Estimates, from a fitted model

# ML-estimated thermal conductivity [W/(cm K)]; ML-estimated formation enthalpy [eV per atom]; ML-estimated incompressibility [GPa]; ML-estimated highest zone-center phonon frequency [cm⁻¹]; ML-estimated Young modulus [GPa]
Cd0.34Zn0.66O: 0.119 -1.61 128 565 93
CoMoSb: 0.071 -0.11 157 277 177
CsZnP: 0.0259 -0.54 34.1 313 59
CaBiPbS3I: 0.0059 -0.98 34.4 291 48.4
CsTmZnS3: 0.0127 -1.78 32.3 348 50
KDyRu3O8: 0.0310 -1.85 157 723 169
KScSe2: 0.0275 -1.84 44.4 266 68
Be0.3Zn0.7Se: 0.053 -0.90 72 495 88
Sr4GdB3O10: 0.0153 -3.25 91 1269 100
LiMg4P3: 0.055 -0.86 54 367 93
CdIn1.95Cr0.05Se4: 0.0186 -0.66 35.7 228 41.3
Ag3As3PtSe7: 0.00489 -0.20 47.1 246 45.1
LiY0.2Sc0.8F4: 0.0420 -3.95 72 537 88
TbMg2Bi2: 0.0348 -0.60 42.5 227 67
Al2GeO5: 0.085 -2.93 155 985 240
Sr4DyB3O10: 0.0150 -3.25 81 1326 100
YPt4Bi2 [I4/mmm, tetragonal]: 0.072 -0.60 136 201 86
CeAgTeO7: 0.0313 -1.66 86 770 99
Zn0.89Be0.11Se: 0.051 -0.87 68 435 80
Be0.9Zn0.1Te: 0.185 -0.49 63 524 91
HgCS3: 0.0105 -0.03 20.1 1153 24.3
Be3As2: 0.162 -0.28 83 602 130
Tb3NbO7: 0.0098 -3.63 137 844 195
Co1.6CuHf0.4S4: 0.0285 -0.68 106 398 111